A fitted model's guesses (not simulated directly).

Within ML-r2SCAN+rVV10, Mg3O2Se [F-43m] is found to have a hole effective mass of 1.80 mₑ.

ordered LiSr₀.₅Ca₀.₅Sb [P3̄m1] was studied in ML-r2SCAN+rVV10, where its hole effective mass equals 0.272 mₑ.

Within ML-r²SCAN, Na₂O₁₀UW₂ [P1̄] is found to have a hole effective mass of 4.6 mₑ.

Within ML-r²SCAN, F₂Mg₂Po [I4/mmm] is found to have a hole effective mass of 0.37 mₑ.

CaGeK₂STe₄Zr [P2/m] was studied in ML-r2SCAN+rVV10, where its hole effective mass equals 0.44 mₑ.

Within ML-r2SCAN+rVV10, ordered CsI₀.₅Cl₀.₅ [R3̄m] is found to have a hole effective mass of 4.2 mₑ.

AsB₄P₃ [I4̄2m] was studied in ML-r²SCAN, where its hole effective mass equals 0.35 mₑ.

Within ML-r2SCAN+rVV10, Fr2Rb5OsBr4Cl7 [P-1] is found to have a hole effective mass of 12.7 mₑ.

Within ML-r²SCAN, Ba₂NdO₆Ru [C2/m] is found to have a hole effective mass of 3.4 mₑ.

Sn2OIF [Ama2] was studied in ML-r²SCAN, where its hole effective mass equals 0.67 mₑ.

Within ML-r2SCAN+U, TlMg2CoF8 [P2/m] is found to have a hole effective mass of 4.5 mₑ.

Ba₃Se₂Te [P3̄m1] was studied in ML-r2SCAN+rVV10, where its hole effective mass equals 0.84 mₑ.

AlBeF₈NaPb [P1̄] was studied in ML-r²SCAN, where its hole effective mass equals 6.1 mₑ.

CdI₃K [Cmcm] was studied in ML-r2SCAN+rVV10, where its hole effective mass equals 1.38 mₑ.

Within ML-r2SCAN+U, MnO₆Sr₂W [I4/m] is found to have a hole effective mass of 3.8 mₑ.

Within ML-r2SCAN+rVV10, C₅H₇AgO₂ [P2₁/c] is found to have a hole effective mass of 3.8 mₑ.

CuIrPtS₄ [Imma] was studied in ML-r²SCAN, where its hole effective mass equals 1.20 mₑ.

Within ML-r²SCAN, Ag₅Li₃Sc₂Se₇ [Cm] is found to have a hole effective mass of 0.74 mₑ.

AlCsFeH₆ [P312] was studied in ML-r²SCAN, where its hole effective mass equals 13.6 mₑ.

AsCsO₆W [Pnma] was studied in ML-r²SCAN, where its hole effective mass equals 8.1 mₑ.

Within ML-HSE06 with spin-orbit coupling where it matters, averaged at 300 K, over all directions, Al7Cr8Ga16PS48 [C2/c] is found to have a HSE06 mean hole effective mass m_h* of 3.6 mₑ.

Within ML-r2SCAN+rVV10, CO₄Ta [Cmmm] is found to have a hole effective mass of 1.62 mₑ.

Ba₂MoO₁₀Ta₂ [Pbca] was studied in ML-r²SCAN, where its hole effective mass equals 6.5 mₑ.

Within ML-r²SCAN, NbO₄Rh [P2/c] is found to have a hole effective mass of 2.16 mₑ.

C24H18B4O6PdS2 [P-1] was studied in ML-r2SCAN+rVV10, where its hole effective mass equals 9.0 mₑ.

CoKLiO₃ [Cmcm] was studied in ML-r2SCAN+U, where its hole effective mass equals 3.7 mₑ.

Within ML-r2SCAN+rVV10, Sn2TeS3 [Pm] is found to have a hole effective mass of 0.63 mₑ.

IrO₆RuSr [P312] was studied in ML-r²SCAN, where its hole effective mass equals 5.1 mₑ.

Within ML-r2SCAN+rVV10, C8H6O5Zn [C2/c] is found to have a hole effective mass of 6.3 mₑ.

CuGeLi₂MgO₄ [P1̄] was studied in ML-r²SCAN, where its hole effective mass equals 2.20 mₑ.

Within ML-r2SCAN+rVV10, C₂₂H₂₄Ta₆O₁₂Cu₂ [P1̄] is found to have a hole effective mass of 11.1 mₑ.

Within ML-r²SCAN, As₂O₈ZnZr [R3̄c] is found to have a hole effective mass of 2.57 mₑ.